RhSn contact on GaAs (110) by ML-r2SCAN with HSE06 band edges (remark: this method failed a lab check) → Schottky barrier height for electrons 0.7 eV
ZrRu<sub>2</sub> contact on Ge (100) by ML-r2SCAN with HSE06 band edges (remark: this method failed a lab check) → Schottky barrier height for electrons 0.4 eV
Os on 4H-SiC(0001) by ML-r2SCAN with HSE06 band edges (remark: this method failed a lab check) → Schottky barrier height for electrons 2.1 eV
Sc<sub>3</sub>Si<sub>5</sub> contact on c-BN (110) by ML-r2SCAN with HSE06 band edges (remark: this method failed a lab check) → Schottky barrier height for electrons 2.7 eV
Pd<sub>3</sub>Sn contact on AlGaN<sub>2</sub> (000-1) by ML-r2SCAN with HSE06 band edges (remark: this method failed a lab check) → Schottky barrier height for electrons 2.8 eV
ScB<sub>12</sub> contact on SiGe (100) by ML-r2SCAN with HSE06 band edges (remark: this method failed a lab check) → Schottky barrier height for electrons 0.5 eV
HfCo2 on SiGe(110) by ML-r2SCAN with HSE06 band edges (remark: this method failed a lab check) → Schottky barrier height for electrons 0.6 eV
Sc<sub>5</sub>Si<sub>3</sub> contact on Si (111), with segregated In by ML-r2SCAN with HSE06 band edges (remark: this method failed a lab check) → Schottky barrier height for electrons 0.3 eV
SrVO<sub>3</sub> contact on GaAs (100) by ML-r2SCAN with HSE06 band edges (remark: this method failed a lab check) → Schottky barrier height for electrons 0.8 eV
HfMo<sub>2</sub> contact on Si (111), with segregated As by ML-r2SCAN with HSE06 band edges (remark: this method failed a lab check) → Schottky barrier height for electrons 0.3 eV
TaPd<sub>2</sub> contact on Si (100), with segregated Mo by ML-r2SCAN with HSE06 band edges (remark: this method failed a lab check) → Schottky barrier height for electrons 0.6 eV
AuGa<sub>2</sub> contact on Ge (100) by ML-r2SCAN with HSE06 band edges (remark: this method failed a lab check) → Schottky barrier height for electrons 0.7 eV
MoNi4 on 6H-SiC(000-1) by ML-r2SCAN with HSE06 band edges (remark: this method failed a lab check) → Schottky barrier height for electrons 1.1 eV
Mg<sub>2</sub>Cu contact on Ge (110) by ML-r2SCAN with HSE06 band edges (remark: this method failed a lab check) → Schottky barrier height for electrons 0.6 eV
ErZn12 on Si(110) by ML-r2SCAN with HSE06 band edges (remark: this method failed a lab check; 4f levels left out) → Schottky barrier height for electrons 0.5 eV
V5Si3 on c-BN(001) by ML-r2SCAN with HSE06 band edges (remark: this method failed a lab check) → Schottky barrier height for electrons 3.1 eV
Hf<sub>2</sub>Ni contact on Ga<sub>2</sub>AsP (110) by ML-r2SCAN with HSE06 band edges (remark: this method failed a lab check) → Schottky barrier height for electrons 0.9 eV
TiNi contact on diamond (111) by ML-r2SCAN with HSE06 band edges (remark: this method failed a lab check) → Schottky barrier height for electrons 4.0 eV
Mg<sub>2</sub>Au contact on 4H-SiC (0001) by ML-r2SCAN with HSE06 band edges (remark: this method failed a lab check) → Schottky barrier height for electrons 1.3 eV
NbNi<sub>3</sub> contact on Si (110) by ML-r2SCAN with HSE06 band edges (remark: this method failed a lab check) → Schottky barrier height for electrons 0.5 eV
AuSb<sub>2</sub> contact on Si (110) by ML-r2SCAN with HSE06 band edges (remark: this method failed a lab check) → Schottky barrier height for electrons 0.7 eV
PdTe<sub>2</sub> contact on AlN (0001) by ML-r2SCAN with HSE06 band edges (remark: this method failed a lab check) → Schottky barrier height for electrons 1.9 eV
Ni<sub>3</sub>Ge contact on ZnO (10-10) by ML-r2SCAN with HSE06 band edges (remark: this method failed a lab check) → Schottky barrier height for electrons 0.1 eV
HfRh<sub>3</sub> contact on GaSb (100) by ML-r2SCAN with HSE06 band edges (remark: this method failed a lab check) → Schottky barrier height for electrons 0.5 eV